# ML estimates for materials that may not exist (not calculations)

ML-r2SCAN+rVV10 run on IrF₃ (101̄4) [R3̄c] on top of SiC (111)A [F4̄3m], coincidence cell 2 (remark: this method failed a lab check) finished: interface separation energy = 4.65 J m⁻²
ML-r2SCAN with HSE06's shift run on melt-quenched amorphous P₀.₆₃Si₀.₃₇O₂.₃₁ (remark: a learned potential made the glass; this method failed a lab check) finished: predicted Tauc-plot optical bandgap = 7.56 eV
ML-r2SCAN meta-GGA run on Zr₄RhBi₂ (I4/mcm), one bismuth and one zirconium atom with their lattice sites swapped, charge: 0 finished: formation energy of a close antisite pair = 3.07 eV
ML-r2SCAN with HSE06's shift run on melt-quenched amorphous barium silicon oxynitride (Si/(Ba+Si) = 0.39, N/(N+O) = 0.9) (remark: a learned potential made the glass; this method failed a lab check) finished: predicted Tauc-plot optical bandgap = 2.73 eV
ML-r2SCAN meta-GGA run on Ag2ZnGeTe3S (P-1) finished: optical permittivity ε_opt = 10.5
an ML model of the study of adsorption in HSE06+D4 (starting from r2SCAN's structures) run on Nb₆W₂Mo (C2/m), (2 0 1̄) slab finished: NH₃ adsorption energy (HSE06+D4) = -1.24 eV
an ML model of the study of adsorption in HSE06+D4 (starting from r2SCAN's structures) run on SrMn5Zn10S8O8 (R3), (0001) surface finished: OH adsorption energy (HSE06+D4) = 0.34 eV
ML-r2SCAN+rVV10 with HSE06 band edges run on WSi₂ (001) [I4/mmm]/C (110) [Fd3̄m] (remark: this method failed a lab check) finished: Φ_Bn = 4.29 eV
ML-r2SCAN meta-GGA run on La₂Mg₃In₃ (Pmmm) finished: predicted bandgap = 0.00 eV
ML-r2SCAN+rVV10 run on melt-quenched amorphous C₀.₄N₀.₃₄B₀.₂₆ (3.014 g/cm3) (remark: a learned potential made the glass) finished: E-modulus = 534 GPa
ML-r2SCAN+rVV10 run on P63/mmc Zn(0001) on Cmcm Nb2B3(010) (remark: this method failed a lab check) finished: interface separation energy = 3.27 J m⁻²
ML-r2SCAN+rVV10 run on SrZn₂SiAs (P4/mmm) finished: ω_p = 4.61 eV